K2O9Ti4 [P-3c1], V_K (q = 0) center, K-rich; ML-r2SCAN meta-GGA; ΔEf: 4.69 eV
Ca5SSe4 [Pm], V_S center; ML-DD-RSH-CAM (remark: further charges may be stable); E(+/0) - E_VBM: 2.89 eV
BaNb2O6(100) [P42/mnm]; ML-r2SCAN meta-GGA; ionization potential (IP): 6.84 eV
V13Mn2 [P-1]; ML-r2SCAN meta-GGA; estimated bandgap: 0.00 eV
CuFe4MgO8 [C2/m]; ML-r²SCAN+U (remark: without LO-TO splitting); highest optical phonon frequency at Γ: 682 cm-1
Er3Si5/AlGaN2 (000-1); ML-r²SCAN with HSE06 band edges (remark: this method failed a lab check; 4f levels left out); Schottky barrier to the conduction band: 1.17 eV
NiO6Sc2Sn [P21]; ML-r²SCAN+U+rVV10; G: 83 GPa
Pt3Ge2 (100) (Pnma)/Ge4As2Te7 (0001) (R-3m) stack; ML-r²SCAN+rVV10 with HSE06 band edges (remark: this method failed a lab check); Schottky barrier to the conduction band: 0.20 eV